Compound  Symmetry  Case  Functional  Remark  Result
SiTeO5  P-3c1, no. 165  -  ML-r²SCAN+rVV10  -  estimated electronic band gap 2.92 eV
HgSc2S4  P2/m  -  ML-r²SCAN  -  conduction-band effective mass 0.51 m0
β-AlIn0.25Ga0.75O3/β-AlIn0.5Ga0.5O3 on β-Al1.5In0.25Ga0.25O3(010)  -  -  an ML model of a dielectric-dependent hybrid with spin–orbit coupling  this method failed a lab check  CBM of β-AlIn0.5Ga0.5O3 relative to β-AlIn0.25Ga0.75O3 -0.64 eV
AlAs–Al0.75In0.25As0.25Sb0.75 heterointerface on InAs(001)  -  -  ML-HSE06 with spin–orbit coupling  this method failed a lab check  VBM of AlAs relative to Al0.75In0.25As0.25Sb0.75 -0.45 eV
As2Te3(11-20) surface  R-3m, no. 166  from the bulk band edges  ML-r²SCAN+rVV10  -  IP 4.85 eV
CuPd(110)/LiTaO3(11−20) (lithium niobate type)  -  -  ML-r²SCAN+rVV10 with HSE06 band edges  -  barrier height ΦBn 1.70 eV
MgHgSi2As4(1 0 2) surface  I-4, no. 82  from the bulk band edges  ML-r²SCAN+rVV10  -  IP 5.29 eV
C2H7N4SCl  P-1  -  ML-r²SCAN+rVV10  -  estimated electronic band gap 3.46 eV
ZrNbN2(1 1 2) surface  Pnma, no. 62  -  ML-r²SCAN  -  electron work function 3.73 eV
amorphous Si55Sc25Sr20 oxynitride with 19% N  -  -  ML-HSE06  a learned potential made the glass  estimated electronic band gap taking tail states into account 4.51 eV
InBa6Lu2Sb3O18  I4/m  (001) surface  ML-r²SCAN  -  specific surface energy 1.18 J/m2
RhSi contact to AlGaSb2(001)  -  -  ML-r²SCAN  -  interfacial energy σ 0.84 J/m2
NdGe2BPdWO12  P1, no. 1  -  ML-r²SCAN, quasi-harmonic to first order  -  direction-averaged linear expansion coefficient αL(300 K) computed with the r2SCAN functional 5.3 10⁻⁶/K
Ta5Al2N3  R-3m, no. 166  -  ML-PBEsol  -  bulk resistivity at room temperature 38.7 uOhm cm
crystalline Au3Ni–amorphous Al2O3 interface  -  -  ML-r²SCAN  a learned potential made the glass  unrelaxed work of separation 0.72 J/m2
Cu2CdSiS4  I-4  -  ML-r²SCAN  -  shear modulus of elasticity 30.1 GPa
Li17W9Ti17  R3m  neutral Ti vacancy, Ti-rich  ML-r²SCAN  -  defect formation enthalpy ΔHf 1.23 eV
a-Ga0.77Si0.23  -  -  ML-r²SCAN+D3  a learned potential made the glass  formation energy E_f -0.55 eV/atom
Fm-3m Cs2PtCl6(100) on Cmcm Sr3CrN3(100)  -  -  ML-r²SCAN+rVV10 with HSE06 band edges  -  VBM of Cs2PtCl6 relative to Sr3CrN3 -1.92 eV
amorphous Al57Nb43 oxide  -  -  ML-r²SCAN with HSE06's shift  a learned potential made the glass; this method failed a lab check  estimated optical band gap (Tauc) 4.37 eV
Ca4Cu3Si  I4/m  -  ML-r²SCAN  -  estimated electronic band gap 0.00 eV
HfTi2GeO8  I-42m  -  ML-r²SCAN  -  conduction-band effective mass 2.39 m0
La8TlCoNi5Ir  P63/mmc  -  ML-LDA  -  incompressibility 69 GPa
TaGaCuPt8  R-3, no. 148  -  ML-r²SCAN  -  plasma frequency ωp 3.32 eV
Rb4Pd4Pt4Ge3SiSb4  C2  (110) surface  ML-RPBE  -  *CH3 adsorption energy ΔE from RPBE 0.84 eV
LaZn5 contact to GaN(0001)  -  -  ML-r²SCAN with HSE06 band edges  this method failed a lab check  barrier height ΦBn 0.79 eV
Sr24Al4Ga6Si5Te16  P-6m2, no. 187  -  ML-r²SCAN  -  incompressibility 38.0 GPa
AlTaO4  Pnc2, no. 30  -  ML-HSE06  -  estimated electronic band gap 5.20 eV
Cu3InO6  Cmmm, no. 65  -  ML-r²SCAN+U  -  shear modulus of elasticity 74 GPa
AgSb6S10  I422, no. 97  -  ML-r²SCAN+rVV10  -  formation energy per atom -0.23 eV/atom
CaTh(AsO4)2  I-4  (100) surface, from the bulk band edges  ML-HSE06  -  IP 9.06 eV
BaSr2MgGe2O8  P-3m1, no. 164  Sb_Ge  ML-DD-RSH-CAM  further charges may be stable  donor level (+/0) above Ev 5.25 eV